These calculated values have been blurred a little, so none is exact

| compound | space group | case | theory | remark | result |
|---|---|---|---|---|---|
| hexagonal GaN | - | Si on Ga's site next to a vacancy of N | approximate HSE06 | - | thermodynamic charge transition level (+2/+1) from the valence band 1.74 eV |
| monoclinic HfO2 | P21/c | C on O's site next to Ta on Hf's site | approximate HSE06 | - | binding energy (positive if they attract) (C_O(-2) + Ta_Hf(+1) → C_O–Ta_Hf(-1)) 1.9 eV |
| A-type La2O3 | - | Si_La-O_i pair | approximate HSE06 | - | thermodynamic +3/+2 level above the valence band 0.36 eV |
| low quartz (SiO2) | - | Mg atom occupying a Si site | approximate HSE06 | the host may rearrange around Mg_Si(0) | ε(0/-1) − E_V 1.96 eV |
| HfZrO4 | Pc | Ti_Hf-H_i complex, an ordered alloy | approximate HSE06 | - | transition level for +2/+1 relative to the VBM 0.44 eV |
| InP | - | +1 state of Au(i), zinc-blende | approximate r2SCAN | - | migration barrier (in all three dimensions) 0.57 eV |
| monoclinic ZrO2 | - | substitutional Ga on the Zr site with a single Si atom replacing Zr as its nearest neighbour | approximate HSE06 | - | binding energy in the neutral charge state 0.93 eV |
| 4H-SiC | - | complex of Be substituting for Si and substitutional F on the C sublattice | approximate HSE06 | - | energy of the +1/-1 transition below the conduction band bottom 1.02 eV |
| SiGe, ordered as zinc blende (the real alloy is random) | - | complex of a vacancy left by a missing Si atom and one P atom in place of a host Si atom at nearest-neighbour separation | approximate HSE06 | P_Si–v_Si(-2) can rearrange into a lower defect; P_Si–v_Si(-3) can rearrange into a lower defect; P_Si–v_Si can rearrange into a lower defect | position of the -2/-3 level above the VBM 0.91 eV |
| β-Ga2O3 | - | F(O) diffusing via V(O) carrying total charge +1 | approximate r2SCAN | - | activation energy for migration (along [0 1 0]) 3.78 eV |
| wurtzite AlN | P63mc | O-on-N substitution immediately neighbouring H at an interstitial site | approximate HSE06 | - | binding energy (positive if they attract) (Fermi level at the valence band's top) -0.39 eV |
| α-Al2O3 | - | complex of gallium substituting for aluminum and an oxygen vacancy | approximate HSE06 | some electrons of Ga_Al(-2) may be the host's own | binding energy (positive if they attract) (Fermi level at the conduction band's bottom) 1.28 eV |
| tetragonal SrTiO3 | - | F on O's site next to Mg on Ti's site | approximate HSE06 | sensitive to the host's soft mode; the perfect host can distort, which the reference lacks; the host may rearrange around F_O–Mg_Ti(+1) | ε(+1/-1) above the valence band maximum 0.46 eV |
| Y2O3 | Ia-3 | interstitial Pd atom, q = +2, bixbyite, unpaired electrons: 2 | approximate r2SCAN | If the spin changes on the way, to 0 unpaired electrons, the barrier in r2SCAN could be as low as 1.27 eV; If the spin changes on the way, to 0 unpaired electrons, the barrier in HSE06 could be as low as 1.28 eV | migration barrier (in all three dimensions) 1.89 eV |